# Output of a DFT surrogate for materials that may not exist (not calculations)

ML-r2SCAN+rVV10 run on Cl9 K3 Sc2 [#167] finished: shear modulus = 9.7 GPa
ML-DFT (r2SCAN) run on Ga1 Hg1 Mn2 Sm4 [#166] finished: shear modulus = 28.7 GPa
ML-DFT (r2SCAN) run on Rh6In3Pb2B2 [Cmme] finished: shear modulus = 54 GPa
ML-DFT (r2SCAN) run on N12 Ta11 V1 [#155] finished: shear modulus = 249 GPa
ML-DFT (r2SCAN) run on Ga1 K1 P2 Zn1 [#119] finished: shear modulus = 26.1 GPa
ML-DFT (r2SCAN) run on Mo2 Se3 Sn3 [#148] finished: shear modulus = 30.5 GPa
ML-r2SCAN+rVV10 run on Cs1 N4 Ta1 W1 [#173] finished: shear modulus = 23.6 GPa
ML-r2SCAN+rVV10 run on Ba2B3TeS8 [Cc] finished: shear modulus = 12.7 GPa